Estimated by a model fitted to DFT

Formula & Space group & System & Functional & Remark & Result \\
\hline
wurtzite GaN & - & Sn on Ga's site next to interstitial Fe & ML-estimated HSE06 & - & association energy for Sn_Ga(+1) + Fe_i(+1) → Sn_Ga–Fe_i(+2) -0.59 eV \\
4H-SiC & P63mc, #186 & pair made of a vanadium atom occupying a Si lattice site and a Be atom occupying a Si lattice site & estimated HSE06 & - & binding energy (energy released on pairing) for (Be_Si-vanadium_Si)[3-] formed from Be_Si[2-] + vanadium_Si[-] -0.84 eV \\
TiSi2 & Fddd & F(Ti) diffusing via V(Ti), C54 & ML-predicted r2SCAN & - & migration energy 3.67 eV \\
α-Al2O3 & - & Be_Al-La_Al pair & ML-HSE06 & shallow levels aren't counted & transition level above valence band (+1/0) 1.2 eV \\
monoclinic ZrO2 & - & complex of a single Ge atom replacing Zr and one W atom in place of a host Zr atom at nearest-neighbour separation & surrogate HSE06 & shallow levels aren't counted & transition level below conduction band (+1/-1) 1.66 eV \\
germanium & - & mobile interstitial Sb with charge +1 & ML-estimated r2SCAN & - & migration barrier 0.83 eV \\
InGaZnO4 & P2/m & Ga at a Zn site paired with an Y_In substitution, an ordered alloy & ML-HSE06 & - & fixed-charge binding energy for Ga_Zn(+1) + Y_In(0) → Ga_Zn–Y_In(+1) 0.04 eV \\
monoclinic HfO2 & - & first-neighbour pair formed by the Be interstitial and Na on the Hf sublattice & surrogate HSE06 & - & complex binding energy for total charge +1 1.17 eV \\